Compound  Symmetry  Method  h⁺ polaron binding energy [meV]
BaIn5Au2F10  P1, no. 1  ML-DFT-r2SCAN  146
KNiPSe4  P42/mnm, no. 136  ML-r2SCAN+rVV10 and r2SCAN  52
Y3Nb4BiSe16  P21, no. 4  ML-DFT-r2SCAN  25
Mg5Te4Se  I-4m2  ML-r2SCAN+rVV10 and r2SCAN  48